ML-DFT (r2SCAN) predicts that the neutral S vacancy in orthorhombic CuInHfSeS2 [Cmcm] (S-rich) has a formation energy of 3.0 eV.

ML-DFT (r2SCAN) predicts that the neutral Co vacancy in orthorhombic Y2CoRhZn [Imm2] (Co-rich) has a formation energy of 0.7 eV.

ML-DFT (r2SCAN) predicts that the neutral Mg vacancy in orthorhombic Mg2Cu [Fddd] (Mg-rich) has a formation energy of 1.3 eV.

ML-DFT (r2SCAN) predicts that the neutral Mn vacancy in orthorhombic Mn2Se [Pnnm] (Mn-rich) has a formation energy of 0.3 eV.

ML-DFT (r2SCAN) gives the neutral Nb vacancy in monoclinic Nb2Ca4Zn3 [C2/m] (Nb-rich) a formation energy of 1.2 eV.

ML-DFT (r2SCAN) predicts that the neutral O vacancy in hexagonal La3Sm2Al15Si2O34 [P63/mmc] (O-rich) has a formation energy of 6.5 eV.

ML-DFT (r2SCAN) gives a neutral O vacancy in Y2HfO5 [P21/c] (O-rich) a formation energy of 6.6 eV.

ML-r²SCAN+U predicts that the neutral Ba vacancy in monoclinic Ba5Mo2O10 [Cc] (Ba-rich) has a formation energy of 3.4 eV.

ML-DFT (r2SCAN) predicts that the neutral P vacancy in tetragonal Cd2HfSnP4 [I-4] (P-rich) has a formation energy of 2.2 eV.

ML-DFT (r2SCAN) predicts that the neutral F vacancy in monoclinic PtOF2 [P21] (F-rich) has a formation energy of 2.7 eV.

ML-DFT (r2SCAN) predicts that the neutral Ba vacancy in tetragonal BaSrAu2 [P4/mmm] (Ba-rich) has a formation energy of 2.2 eV.

ML-DFT (r2SCAN) gives the neutral B vacancy in tetragonal SrIr4B4 [P42/n] (B-rich) a formation energy of 1.6 eV.

ML-r²SCAN+U predicts that a neutral O vacancy in LiSr3AlO5 [C2/m] (O-rich) has a formation energy of 6.5 eV.

ML-DFT (r2SCAN) gives the neutral Ru vacancy in orthorhombic La3Ru [Pnma] (Ru-rich) a formation energy of 1.2 eV.

ML-DFT (r2SCAN) predicts that a neutral Ir vacancy in Ir5Al4Si [R-3m] (Ir-rich) has a formation energy of 0.4 eV.

ML-DFT (r2SCAN) gives the neutral O vacancy in trigonal Ba8Bi15AsO48 [P312] (O-rich) a formation energy of 0.8 eV.

ML-DFT (r2SCAN) predicts that a neutral O vacancy in TiNbO3 [R-3] (O-rich) has a formation energy of 5.9 eV.

ML-DFT (r2SCAN) predicts that the neutral O vacancy in tetragonal Ru3Cr5O16 [P-421m] (O-rich) has a formation energy of 2.6 eV.

ML-DFT (r2SCAN) predicts that the neutral F vacancy in hexagonal RbMgBe3F9 [P-6c2] (F-rich) has a formation energy of 7.1 eV.

ML-DFT (r2SCAN) predicts that the neutral In vacancy in tetragonal In4SbP3 [P-4m2] (In-rich) has a formation energy of 3.1 eV.

ML-DFT (r2SCAN) predicts that a neutral N vacancy in La2Zr2N3 [R-3m] (N-rich) has a formation energy of 4.1 eV.

ML-r²SCAN+rVV10 gives the neutral Cd vacancy in tetragonal Cd3MgTe4 [I-42m] (Cd-rich) a formation energy of 3.1 eV.

ML-DFT (r2SCAN) predicts that a neutral Zn vacancy in Li2ZnCl4 [Pnma] (Zn-rich) has a formation energy of 5.5 eV.

ML-DFT (r2SCAN) predicts that the neutral O vacancy in triclinic Rh8Mn8O19 [P1] (O-rich) has a formation energy of 2.9 eV.

ML-DFT (r2SCAN) gives a neutral Li vacancy in LiBa2Zn [R3m] (Li-rich) a formation energy of 0.5 eV.

ML-DFT (r2SCAN) predicts that the neutral Ge vacancy in orthorhombic Ca2Ga3Ge [Pmm2] (Ge-rich) has a formation energy of 1.9 eV.

ML-DFT (r2SCAN) predicts that a neutral N vacancy in TaN [P-6m2] (N-rich) has a formation energy of 4.8 eV.

ML-r²SCAN+rVV10 gives the neutral Bi vacancy in monoclinic RbZn2Bi2 [C2/m] (Bi-rich) a formation energy of 0.9 eV.

ML-DFT (r2SCAN) gives the neutral vanadium vacancy in orthorhombic V2Pd5Cu [Cmmm] (V-rich) a formation energy of 1.7 eV.

ML-DFT (r2SCAN) gives a neutral Nb vacancy in Nb6InSi [Pm-3] (Nb-rich) a formation energy of 2.0 eV.

ML-DFT (r2SCAN) gives the neutral O vacancy in tetragonal Ca2MnFeO3S [P4/nmm] (O-rich) a formation energy of 5.2 eV.

ML-DFT (r2SCAN) predicts that a neutral Y vacancy in YPtSn [P63mc] (Y-rich) has a formation energy of 3.6 eV.